ML estimates for known or invented materials (not first-principles results).

Compound & Space group & Case & Theory & Remark & Result \\
\hline
KTcO4 & I41/a & N on O's site & ML-DFT-HSE06 & further charges may be stable & transition level above valence band (0/-1) 3.1 eV \\
MoC (10$\bar{1}$0) covered by AgMg (110) & - & - & ML-r2SCAN+rVV10 & this method failed a lab check & work of separation 2.7 J/m² \\
intermetallic Ir$_6$RhAu$_5$ & Cmmm & (010) facet & ML-RPBE & - & adsorption energy of CO by RPBE -0.5 eV \\
Ag$_2$S$_3$SiTeZn & P4/mnc & - & ML-DD-r2SCANH with spin-orbit coupling & - & predicted band gap 1.8 eV \\
Cd$_2$I$_2$Se & I$\bar{4}$m2 & - & ML-DFT-r2SCAN & - & predicted band gap 2.0 eV \\
barium titanium ruthenium oxide Ba$_4$TiRu$_2$O$_{10}$ & P$\bar{1}$ & - & ML-DFT-r2SCAN & - & hole mass 8 m_e \\
Pa-3 RuTe2(110) on Fm-3m K2Pt(110), fit 2 & - & - & ML-r2SCAN+rVV10 & this method failed a lab check & work of separation 1.3 J/m² \\
Ge$_{27.6}$Sc$_{9.2}$O$_{51.9}$N$_{11.4}$ glass & - & - & ML-DFT-r2SCAN & a learned potential made the glass & predicted gap with tail states 3.0 eV \\
AgP$_{11}$Pd$_2$ & Cm & Eu-on-Ag substitution & ML-r2SCAN+rVV10 with HSE06 band edges & further charges may be stable & transition level above valence band (+1/0) 0.7 eV \\
As$_3$Cu$_4$Pt$_3$Sr$_2$ & P31m & - & ML-DFT-r2SCAN & - & plasma frequency 4.1 eV \\
3C-SiC–a-Nb$_{0.8}$Sc$_{0.2}$O$_{2.3}$ interface & - & - & ML-r2SCAN with hybrid band edges & a learned potential made the glass; this method failed a lab check & electron barrier 0.9 eV \\
Sr-terminated SrHfO$_3$ (101) covered by CuPd (110) & - & - & ML-r2SCAN+rVV10 with HSE06 band edges & - & electron barrier 3.1 eV \\